Surrogate-model predictions

Crystal; System; Method; Result
ferroelectric orthorhombic hafnium(IV) oxide; silicon atom occupying a hafnium lattice site adjacent to a selenium atom occupying an oxygen lattice site; surrogate HSE06; binding energy of the complex (Se_O⁰ + Si_Hf⁰ ⇌ (Se_O–Si_Hf)⁰, energy released on pairing) 1.66 eV
4H-carborundum; bromine atom occupying a silicon lattice site adjacent to an aluminum atom occupying a silicon lattice site; ML-estimated HSE06; binding energy of the complex (Al_Si⁻ + Br_Si²⁺ ⇌ (Al_Si–Br_Si)⁺, energy released on pairing) 0.96 eV
corundum aluminum(III) oxide; interstitial barium diffusion, 2+ charge state; ML-r2SCAN; migration barrier 3.16 eV